Surrogate-model predictions

Within surrogate HSE06, Se on Si's site next to interstitial Mn in 4H-SiC (remark: shallow levels aren't counted) is found to have a ε(+2/+1) referenced to the valence band edge of 1.31 eV. Within ML-estimated HSE06, one Si atom in place of a host Hf atom immediately neighbouring C at a site normally held by Hf in monoclinic HfO2 (remark: shallow levels aren't counted) is found to have a thermodynamic charge transition level (+1/0) from the valence band of 0.96 eV. Within estimated HSE06, the As_O-C_i pair in α-quartz SiO2 (remark: shallow levels aren't counted) is found to have a ε(+2/+1) referenced to the valence band edge of 1.49 eV. The first-neighbour pair formed by interstitial Ni and substitutional Zr on the Al site in θ-Al2O3 was studied in surrogate HSE06 (remark: shallow levels aren't counted), where its +3/+2 charge-state transition energy above the VBM equals 1.54 eV. The 1NN complex of C on the O sublattice with a vacancy on the Sn sublattice in rutile SnO2 was studied in ML-HSE06 (remark: shallow levels aren't counted), where its transition level above valence band (+3/+2) equals 1.38 eV. Within surrogate HSE06, Cl on O's site next to In on Zr's site in baddeleyite (ZrO2) (remark: shallow levels aren't counted) is found to have a -1/-2 ionization level above the VBM of 4.99 eV. Cadmium substituting for gallium next to tin in place of one gallium atom in β-Ga2O3 was studied in surrogate HSE06 (remark: shallow levels aren't counted), where its E(+1/0) − E_VBM equals 0.57 eV. Within estimated HSE06, the nearest-neighbour pair of a single C atom replacing Si and one C atom in place of a host Si atom in β-Si3N4 (remark: shallow levels aren't counted) is found to have an energy of the 0/-1 transition above the valence band top of 3.65 eV. Within ML-predicted HSE06, a complex of carbon replacing an oxygen atom and a Zn_Sc substitution in bixbyite Sc2O3 (remark: shallow levels aren't counted) is found to have an energy of the +1/-1 transition above the valence band top of 3.63 eV. Within estimated HSE06, a single Cl interstitial as a nearest neighbour of the Mo-on-In substitution in bixbyite In2O3 (remark: shallow levels aren't counted) is found to have a transition level above valence band (+4/+3) of 1.2 eV. The Ca_In-Mg_Zn pair in InGaZnO4 (P2/m) (an ordered alloy) was studied in ML-estimated HSE06 (remark: shallow levels aren't counted), where its transition level above valence band (0/-1) equals 0.43 eV. Within estimated HSE06, the first-neighbour pair formed by Mg substituting for B and the In-on-B substitution in bulk hexagonal BN (remark: shallow levels aren't counted) is found to have a ε(+1/0) − E_V of 1.39 eV. A nearest-neighbor pair of a vacancy on the phosphorus site and a fluorine atom occupying a phosphorus site in zinc-blende InP (F-43m) was studied in ML-estimated HSE06 (remark: shallow levels aren't counted), where its 0/-1 level relative to the VBM equals 1.23 eV. One N atom in place of a host Se atom next to Ag substituting for W in bulk 2H-WSe2 was studied in ML-estimated HSE06 (remark: shallow levels aren't counted), where its -2/-3 thermodynamic level (from VBM) equals 1.35 eV. Within ML-predicted HSE06, In in place of one Si atom next to a Be interstitial in silicon (remark: shallow levels aren't counted) is found to have a transition level above valence band (+1/-1) of 1.03 eV. Within ML-predicted HSE06, the Cd_Ga-Ta_Ga complex in wurtzite GaN (remark: shallow levels aren't counted) is found to have a position of the +1/0 level above the VBM of 2.94 eV. Within ML-predicted HSE06, a complex of one I atom in place of a host F atom and the N_F substitutional defect at nearest-neighbour separation in CaF2 (Fm-3m) (remark: shallow levels aren't counted) is found to have a ε(+3/+2) referenced to the valence band edge of 1.74 eV. Within surrogate HSE06, an extra C atom between lattice sites and a single Mn atom replacing Al on neighbouring sites in wurtzite AlN (remark: shallow levels aren't counted) is found to have an energy of the +3/+2 transition above the valence band top of 0.99 eV. Within estimated HSE06, a single W atom replacing Si and Ag at a site normally held by Si on neighbouring sites in orthorhombic Si2N2O (remark: shallow levels aren't counted) is found to have a ε(0/-1) above the valence band maximum of 2.54 eV. A nearest-neighbor pair of a La vacancy and a Zn_La substitution in rhombohedral LaAlO3 was studied in surrogate HSE06 (remark: shallow levels aren't counted), where its transition level above valence band (-3/-4) equals 1.2 eV. Within ML-estimated HSE06, the nearest-neighbour configuration of S at a site normally held by Ge and interstitial C in germanium (remark: shallow levels aren't counted) is found to have a +1/0 level relative to the VBM of 0.01 eV. A Ga_Zn substitution next to a Sn_Zn substitution in wurtzite ZnO was studied in ML-predicted HSE06 (remark: shallow levels aren't counted), where its ε(+2/+1) referenced to the valence band edge equals 2.09 eV. Within ML-HSE06, the nearest-neighbour pair of the Fe interstitial and a single Ni interstitial in zinc-blende GaAs (remark: shallow levels aren't counted) is found to have a +1/0 ionization level above the VBM of 0.75 eV. Within surrogate HSE06, substitutional La on the Zr site with the Ag-on-Hf substitution as its nearest neighbour in Hf0.5Zr0.5O2 in hafnia's polar orthorhombic form, with Hf and Zr in alternate (001) planes (remark: shallow levels aren't counted) is found to have a +1/0 thermodynamic level (from VBM) of 0.53 eV.